## cubic sodium bromide (100) deposited on trigonal SrMg₂Sb₂(0001)
ML-r2SCAN+rVV10 with HSE06 band edges results
valence band offset ΔE_v (positive if lower in SrMg₂Sb₂): -3.63 eV

## monoclinic copper germanium sulfide (010) deposited on tetragonal InGaAs₂(112) [zincblende (110)], coincidence cell 4
ML-r2SCAN+rVV10 with HSE06 band edges results
valence band offset ΔE_v (positive if lower in InGaAs₂): -0.12 eV

## tetragonal manganese(II) fluoride (100) deposited on cubic carbon(110)
ML-r2SCAN+rVV10 with HSE06 band edges results
valence band offset ΔE_v (positive if lower in C): -0.33 eV

## I4/mcm Ba3SiO5(112) on P42/nmc HfO2(100)
ML-r2SCAN+rVV10 with HSE06 band edges results
valence band offset ΔE_v (positive if lower in HfO₂): 1.64 eV

## rhombohedral sodium yttrium sulfide (0001) deposited on cubic potassium hexachloropalladate(IV) (111)
ML-r2SCAN+rVV10 with HSE06 band edges results
valence band offset ΔE_v (positive if lower in K₂PdCl₆): 1.44 eV

## hexagonal SrIn₂P₂(0001) deposited on tetragonal bismuth oxytelluride (101)
ML-r2SCAN+rVV10 with HSE06 band edges results
valence band offset ΔE_v (positive if lower in Bi₂O₂Te): 0.54 eV

## tetragonal barium peroxide (110) deposited on hexagonal aluminum nitride (101̄0)
ML-r2SCAN+rVV10 with HSE06 band edges results
valence band offset ΔE_v (positive if lower in AlN): -0.54 eV

## PbFCl-type NdSF(001) deposited on cubic gallium arsenide (110)
ML-r2SCAN+rVV10 with HSE06 band edges results
remark: 4f levels left out
valence band offset ΔE_v (positive if lower in GaAs): -2.05 eV

## tetragonal Ca₄Sb₂O(001) deposited on trigonal silica(101̄0)
ML-r2SCAN+rVV10 with HSE06 band edges results
valence band offset ΔE_v (positive if lower in SiO₂): 4.69 eV

## Pna21 MgGeN2(010) on P42/mnm TiO2(100)
ML-r2SCAN+rVV10 with HSE06 band edges results
valence band offset ΔE_v (positive if lower in TiO₂): 0.69 eV

## Ruddlesden-Popper Ca₃Ti₂O₇(100) deposited on cubic silicon(100), coincidence cell 2
ML-r2SCAN+rVV10 with HSE06 band edges results
valence band offset ΔE_v (positive if lower in Si): -3.35 eV

## orthorhombic potassium cuprate(III) (010) deposited on cubic lutetium titanate (110), coincidence cell 2
ML-r2SCAN+rVV10 with HSE06 band edges results
valence band offset ΔE_v (positive if lower in Lu₂Ti₂O₇): 0.63 eV